Estimated by a model fitted to DFT

Q: What does ML-HSE06 give for the Re interstitial with charge -1 in SiC (4H)?
A: The migration barrier is 2.43 eV.

Task: estimate the ML-HSE06 result for Ga(Te) diffusing via V(Te) [+3] in zinc-blende ZnTe.
Answer: activation energy for migration 1.38 eV